Please note that all values here are machine-learned estimates of the indicated method's results, not actual calculations or measurements. Some random noise has been added.

In estimated r2SCAN, the segregation energy per dopant atom associated with an interface between Nb3Ge and Ge(110) containing Ni at an interstitial site (remark: an idealized interface) is -2.3 eV.
At the estimated HSE06 level, the interstitial detachment energy (cost of moving the added interstitial far from the cluster, all species neutral) for an interstitial F atom trapped by a cluster of two Mg substituted next to a vacancy in Si is 2.9 eV.
At the estimated r2SCAN level, the relaxed work of separation for CuAu(101) on TaB(111) with 12.3 C atoms per square nanometre where the two meet (remark: not checked against measurements) is 0.9 J/m².
In the case of the arsenic–cobalt complex (As_O–Co_i) in cubic In2O3, the binding energy of the complex for neutral defects (energy cost of separating the pair) from estimated HSE06 is 2.12 eV.
The estimated HSE06 value of the pair binding energy for neutral defects (positive means attraction) for the complex formed by Ti in an interstitial position and Mo incorporated on the W sublattice in 2H-tungsten diselenide is 1.0 eV.
The binding energy (positive if they attract) (between neutral defects) obtained with estimated HSE06 for La on Al's site next to interstitial Fe in α-Al2O3 (R-3c) is 1.1 eV.
